# Neural-network predictions (not simulated directly)

## NaNbMo2S6 (space group No. 147)
ML-r2SCAN+rVV10 results
ρ_calc: 4.18 g/cm^3

## La2Te2O (space group No. 166)
ML-r2SCAN meta-GGA results
ρ_calc: 6.08 g/cm^3

## Ba2InTe (space group No. 63)
ML-r2SCAN+rVV10 results
ρ_calc: 5.12 g/cm^3

## Ca5Cu4S7 (space group No. 194)
ML-r2SCAN+rVV10 results
ρ_calc: 3.64 g/cm^3